Every entry in this file is a machine-learned estimate of what the listed functional would return, not a calculated or measured result. Some random noise has been added.

The estimated r2SCAN+rVV10 data give the interfacial work of separation for Pd(111) deposited over O at a dose of 1.2e15 cm^-2 on ZrO2(110) (polar orthorhombic hafnia structure) (remark: this method failed a lab check: a work of adhesion's change between two substrates) as 1.07 J/m2.
Question: For a single Ru interstitial added to a vacancy with one C on neighbouring lattice sites in germanium, what is the sequential binding energy (energy with which the preformed neutral cluster holds one further neutral interstitial) in estimated HSE06? Answer: 4.62 eV.
With estimated HSE06, the defect-pair binding energy (all species neutral, positive for attraction) for the Ga_Si substitutional defect as a nearest neighbour of one Ru atom in place of a host Si atom in SiGe is 0.32 eV.
The table lists the estimated HSE06 trap binding energy (last interstitial only, all species neutral, positive if trapped) for the C2V complex in Ge with an interstitial F atom attached as 2.34 eV.
Evaluating the pair dissociation energy (energy needed to split the neutral pair into isolated neutral defects) for the first-neighbour pair formed by the Mg-on-Ge substitution and the Ru-on-Ge substitution in Ge with estimated HSE06 gives about 1.09 eV.
